ML estimates for known or invented materials (not calculations).

Within ML-r2SCAN, Ba5FeSb3 (#38) is found to have an electron band mass of 1.26 m_0.
Rb6Th2Mg2ZrSe11 (C2/m) was studied in ML-r2SCAN, where its electron band mass equals 1.50 m_0.
Within ML-r2SCAN, Zn2PdPtF12 (#6) is found to have an electron band mass of 5.0 m_0.
Within ML-r2SCAN, CsKW3O10 (#33) is found to have an electron band mass of 1.80 m_0.
RbBaYWO6 (#216) was studied in ML-r2SCAN, where its electron band mass equals 0.74 m_0.
Ca2AlCrO5 (#46) was studied in ML-r2SCAN, where its electron band mass equals 1.04 m_0.
Within ML-r2SCAN, Bi11O16(PO4) (#1) is found to have an electron band mass of 3.6 m_0.
Within ML-r2SCAN, BaCuYS2Se (Cmcm) is found to have an electron band mass of 0.61 m_0.